Estimated by a model fitted to DFT

YAg (100) [Pm-3m] covered by ZrTe (10-11) [P-6m2] was studied in estimated r2SCAN+rVV10, where its separation work equals 2.25 J/m^2.

Within estimated r2SCAN+rVV10, MgCN2 (01-12) [R-3m] covered by Pt2Si3 (0001) [P63/mmc] (remark: this method failed a lab check: work of separation) is found to have a separation work of 0.79 J/m^2.

Pbcn Mo2C(101) on Pnma Co2Si(100) was studied in estimated r2SCAN+rVV10, where its separation work equals 5.36 J/m^2.

Within estimated r2SCAN+rVV10, Pm-3m LaPd3(100) on Fd-3m Si(100) (remark: this method failed a lab check: work of separation) is found to have a separation work of 3.49 J/m^2.